Predictions of a model fitted to DFT for possibly hypothetical materials (not first-principles results).

[ML-r2SCAN+rVV10 with HSE06 band edges] monoclinic lanthanum niobate (22-1) on top of orthorhombic silver metasilicate (011): valence offset (film less substrate) = -1.04 eV
[ML-r2SCAN] hexagonal NdMnCo3B (space group P6/mmm): shear modulus = 59 GPa
[ML-r2SCAN] non-crystalline MgO-TiO2-SiO2 (molar ratio 76:15:9) (remark: a learned potential made the glass): estimated gap with tail states = 3.39 eV
[ML-r2SCAN] VMo on top of hafnium oxide (remark: a learned potential made the glass): unrelaxed work of separation = 2.98 J/m²
[ML-r2SCAN] Re3Ti on top of alumina, interfacial oxygen 4.5 nm⁻² (remark: a learned potential made the glass): unrelaxed work of separation = 2.56 J/m²
[ML-r2SCAN+U] tetragonal MgNiZrO4 (space group P4/nmm): formation energy = -2.73 eV per atom
[an ML model of a dielectric-dependent hybrid + SOC] interface of β-(Al0.75Y0.25)2O3 with β-(In0.125Ga0.875)2O3, (001) orientation, at the in-plane lattice constant of β-Al1.5In0.5O3 (remark: this method failed a lab check): hole barrier from the first layer into the second = -0.29 eV
[ML-r2SCAN] tetragonal K2FeGeSe4 (001) surface (space group I-42m), from the bulk band edges: ionization potential = 3.73 eV